| formula | functional | remark | hole barrier from the first layer into the second [eV] |
|---|---|---|---|
| InₓGa₁₋ₓAs (x = 0.375)–InₓAl₁₋ₓAs (x = 0.5625) heterointerface on GaAs(001) | ML-HSE06 + SOC | this method failed a lab check | 0.19 |
| InP0.375Sb0.625/In0.375Al0.625As0.5Sb0.5 on InP(001) | ML-HSE06 + SOC | this method failed a lab check | 0.47 |
| AlSb–AlP₁₋ₓSbₓ (x = 0.5625) heterointerface on In₀.₅Ga₀.₅P₀.₅Sb₀.₅(001) | ML-HSE06 + SOC | this method failed a lab check | 0.37 |
| In0.5Ga0.5P/GaP on InP(001) | ML-HSE06 + SOC | this method failed a lab check | -0.22 |
| Si₁₋ₓGeₓ (x = 0.25)–ZnS₁₋ₓTeₓ (x = 0.5625) heterointerface on Si(001) | ML-HSE06 + SOC | this method failed a lab check | 0.07 |
| Si0.3125Ge0.6875/In0.5Al0.5P on Ge0.9Sn0.1(001) | ML-HSE06 + SOC | this method failed a lab check | 1.04 |
| ZnSe₁₋ₓTeₓ (x = 0.3125)–Hg₀.₆₈₇₅Zn₀.₃₁₂₅S₀.₇₅Se₀.₂₅ heterointerface on Zn₀.₇₅Cd₀.₂₅Se(001) | ML-HSE06 + SOC | this method failed a lab check | 0.38 |
| GaAs₁₋ₓSbₓ (x = 0.6875)–InₓGa₁₋ₓAs (x = 0.875) heterointerface on In₀.₆₈₇₅Ga₀.₃₁₂₅As(001) | ML-HSE06 + SOC | this method failed a lab check | 0.43 |